Approximate values: calculated results with some random noise added.

Note that the approximate DFT (r2SCAN) ΔE relative to the closest pair (lowest found, q = +3, d = 3.96 Å) for F on O's site next to a vacancy of O in alpha-Al2O3 (R-3c) is about 0.0 eV.
Here the E(+1/+2) - E_VBM for F_O-O_i in C-type Y2O3 (remark: the host may rearrange around F_O–O_i(+2); the host may rearrange around F_O–O_i(+1)) is given by approximate DFT (r2SCAN) as about -0.05 eV.
The entry for F_O-F_O in hexagonal GeO2 records the approximate hybrid DFT (HSE06) E(-2/0) - E_VBM as about 5.66 eV.
For the binding energy E_b (isolated defects minus complex) for neutral defects for O on P's site next to Te on P's site in zinc-blende GaP (F-43m) (remark: the host may rearrange around O_P–Te_P(0)), the approximate hybrid DFT (HSE06) value is 1.86 eV.
The table lists the approximate hybrid DFT (HSE06) binding energy E_b (isolated defects minus complex) for neutral defects for Y_Ge-V_O in alpha-quartz GeO2 (P3121) (remark: Y_Ge can rearrange into a lower defect) as 2.5 eV.
We report the approximate r2SCAN (VASP, relaxed) n-SBH change for substitutional Ga on Ge site 3, coordinated by 2 Ti, 1 Ge and 2 Si, in atomic layer 1 of the Si0.5Ge0.5/amorphous Ti0.33(Si,Ge)0.67 interface (sample 3) as about 0.29 eV.
Applied to the rhombohedral Bi2Te3(0001)/rhombohedral LaAlO3(01-12) heterojunction, approximate r2SCAN+rVV10 with HSE06 band edges gives the conduction band offset E_c(Bi2Te3) − E_c(LaAlO3) as about -3.82 eV.
Turning to a cubic ZrB12(110) contact on pyrochlore La2Zr2O7(110) (remark: this method failed a lab check: a barrier's change between two metals on one substrate), the approximate r2SCAN+rVV10 with HSE06 band edges p-type barrier height amounts to about 3.5 eV.
At the approximate DFT (r2SCAN) level, the E(-2/0) - E_VBM for Sc_Hf-Y_Zr in HfZrO4 (Pc, chemically ordered alloy) is -0.06 eV.
The energy to transfer the dopant from the GaN interior to the interface obtained with approximate DFT (r2SCAN) for the Al0.25Ga0.75N/GaN(0001) heterojunction with an interfacial F interstitial (0.95×10¹⁴ cm⁻²) is about -0.18 eV.
Method: approximate r2SCAN (Ansatz, unrelaxed, k points: 3, spin orbit: False); property: impurity segregation energy from the bulk; structure: In for Si in the film (site 10, with 4 Ti and 3 Si as neighbours) at a contact of amorphous Ti0.50Si0.50 on Si, wide sample 10; value: about -1.42 eV.
In the case of Os3Al on amorphous HfO2 (remark: a learned potential made the glass), the ideal work of separation with unrelaxed surfaces from approximate DFT (r2SCAN) is about 2.87 J m-2.
